Surrogate-model predictions

- NaCl-type NdTe (100) deposited on cubic ScAl3 (100): ML-predicted r2SCAN+rVV10 interface separation energy 1.28 J m⁻²
- Sn (100)/MgWO4 (−111) (wolframite type) interface: ML-predicted r2SCAN+rVV10 (remark: this method failed a lab check: a work of adhesion's change between two substrates) work of interfacial separation per unit area 0.37 J m⁻²
- Pm-3m LaPd3(100) on Cmcm DyCl3(001): ML-predicted r2SCAN+rVV10 (remark: this method failed a lab check: work of separation) interface separation energy 0.95 J m⁻²
- fcc Pt (110) deposited on tetragonal ZrO2 (001): ML-predicted r2SCAN+rVV10 (remark: this method failed a lab check: work of separation) interface separation energy 1.54 J m⁻²
- I4/m Nb4N5(100) on Amm2 La4O4Se3(100): ML-predicted r2SCAN+rVV10 (remark: this method failed a lab check: work of separation) interface separation energy 1.16 J m⁻²
- orthorhombic Ca2Si (011) deposited on tetragonal Ba3SiO5 (112): ML-predicted r2SCAN+rVV10 interface separation energy 1.58 J m⁻²
- tetragonal Sn (100) deposited on bcc Li (111): ML-predicted r2SCAN+rVV10 interface separation energy 1.47 J m⁻²
- P63/mmc Be(0001) on Fm-3m Co2MnSn(110): ML-predicted r2SCAN+rVV10 interface separation energy 3.36 J m⁻²
- B2 TiRe (111) deposited on orthorhombic CoGe2 (201): ML-predicted r2SCAN+rVV10 interface separation energy 3.97 J m⁻²
- P4/mmm CuAu(101) on Cmcm ScSi(010): ML-predicted r2SCAN+rVV10 interface separation energy 2.41 J m⁻²
- rutile RuO2 (100) deposited on orthorhombic PtSi (100): ML-predicted r2SCAN+rVV10 interface separation energy 2.34 J m⁻²
- fcc Pt (100) deposited on orthorhombic CaCl2 (010): ML-predicted r2SCAN+rVV10 (remark: this method failed a lab check: work of separation) interface separation energy 0.81 J m⁻²
- cubic LaNi2 (110) deposited on tetragonal PtS (101): ML-predicted r2SCAN+rVV10 (remark: this method failed a lab check: work of separation) interface separation energy 2.89 J m⁻²
- NiAl (110)/Ta-ended TaN (0001) (ε-TaN structure) interface: ML-predicted r2SCAN+rVV10 (remark: this method has passed no lab check, and failed one on pairs that react) work of interfacial separation per unit area 4.99 J m⁻²
- I4/m Hf5Te4(110) on Pmmm KAuO2(011): ML-predicted r2SCAN+rVV10 (remark: this method failed a lab check: work of separation) interface separation energy 1.15 J m⁻²
- K (110)/MoSi-ended Mo3Si (001) (A15 type) interface: ML-predicted r2SCAN+rVV10 (remark: this method has passed no lab check, and failed one on pairs that react) work of interfacial separation per unit area 1.07 J m⁻²